InS5Sr2Y [P-1]
functional: ML-r²SCAN and r²SCAN+rVV10
low-frequency dielectric constant: 13

WSi2 on β-Ga2O3(-201)
functional: ML-r²SCAN with HSE06 band edges
remark: this method failed a lab check
n-type Schottky barrier: -0.1 eV

O3ScYb [Ibca], Sc_i center
functional: ML-r²SCAN with HSE06 band edges
remark: further charges may be stable
E(0/1−) - E_VBM: 4.5 eV

junction between GaP and In0.3125Al0.4375Ga0.25As0.3125P0.6875 on GaAs(001)
functional: ML-HSE06 + spin-orbit coupling
remark: this method failed a lab check
band offset VBM(first layer) − VBM(second layer): 0.2 eV

tetragonal LaOF(100)/orthorhombic Bi2SiO5(100) stack
functional: ML-r²SCAN+rVV10 with HSE06 band edges
band offset VBM(film) − VBM(substrate): 0.0 eV

Y6ZnCd2Sn6 [P4/mbm]
functional: ML-DFT (r2SCAN)
bulk modulus K: 67 GPa

PdBi2 on Ge(110)
functional: ML-r²SCAN with HSE06 band edges
remark: this method failed a lab check
n-type Schottky barrier: 0.6 eV

Ca2S4Th(010) surface [Pbam]
functional: ML-r²SCAN+rVV10
surface energy γ: 0.8 J/m^2

MgSiF6·6H2O [P21/c], Mg on O's site, in the growth that favours it most
functional: ML-r²SCAN with HSE06 band edges
remark: further charges may be stable
defect formation enthalpy with the Fermi energy at midgap: 3.9 eV

Ag4Ca [I4/mmm]
functional: ML-r²SCAN, from the Fermi surface
average plasma frequency ω_p: 6.2 eV

B2 VTc(110)/tetragonal Ba2ZrO4(110)
functional: ML-r²SCAN+rVV10 with HSE06 band edges
remark: this method failed a lab check
n-type Schottky barrier: 0.7 eV

F7K3Ru [P41212]
functional: ML-r²SCAN+U
hole effective mass: 36 m_0